Rough figures, taken from calculations and perturbed at random

approximate hybrid DFT (HSE06) gives the indium-tantalum pair (In_Hf–Ta_Hf) in monoclinic HfO₂ a pair binding energy (In_Hf¹⁻ + Ta_Hf¹⁺ → (In_Hf–Ta_Hf)⁰, energy released on pairing) of 0.53 eV.